Predictions of a model fitted to DFT for real and hypothetical materials

CuSc7O12 (space group R3) by ML-r2SCAN meta-GGA → energy offset between the first and second valence bands 0.002 eV
In7Ag7Hg14As4S32 (space group I-4) by ML-r2SCAN meta-GGA → energy offset between the first and second valence bands 0.039 eV
Sr4RhNbO8 (space group Cmmm) by ML-r2SCAN meta-GGA → energy offset between the first and second valence bands 0.046 eV
Li2PdS2O7 (space group Imma) by ML-r2SCAN meta-GGA → energy offset between the first and second valence bands 0.650 eV
Rb2NaAlBi2 (space group Ibam) by ML-r2SCAN+rVV10 → energy offset between the first and second valence bands 0.034 eV
C4H7AsO2S2 (space group Fdd2) by ML-r2SCAN+rVV10 → energy offset between the first and second valence bands 0.000 eV
CuScSe2 (space group R3m) by ML-r2SCAN meta-GGA → energy offset between the first and second valence bands 0.002 eV
Ba3MnCuPd2S5 (space group Pnma) by ML-r2SCAN meta-GGA → energy offset between the first and second valence bands 0.002 eV
GdYGa2P4O16 (space group P1) by ML-r2SCAN meta-GGA → energy offset between the first and second valence bands 0.076 eV
BaCa2MgSi2O8 (space group P-3m1) by ML-r2SCAN meta-GGA → energy offset between the first and second valence bands 0.005 eV
K2AcAl2HI10 (space group P-1) by ML-r2SCAN+rVV10 → energy offset between the first and second valence bands 0.021 eV
SrPt(SO4)2 (space group C2/m) by ML-r2SCAN meta-GGA → energy offset between the first and second valence bands 0.382 eV
Ac2AsH2I (space group P-3m1) by ML-r2SCAN meta-GGA → energy offset between the first and second valence bands 0.046 eV
K2NaTlBr6 (space group P21/c) by ML-r2SCAN+rVV10 → energy offset between the first and second valence bands 0.000 eV
Ba7Hf4O15 (space group P21) by ML-r2SCAN meta-GGA → energy offset between the first and second valence bands 0.000 eV
KSr2Al2F11 (space group I4/mmm) by ML-r2SCAN meta-GGA → energy offset between the first and second valence bands 0.001 eV